Surrogate-model predictions

According to ML-estimated HSE06, a Lu_Hf-C_O pair in HfO2 [Pca21] (remark: shallow levels aren't counted) has a transition level above valence band (+3/+2) of 3.01 eV.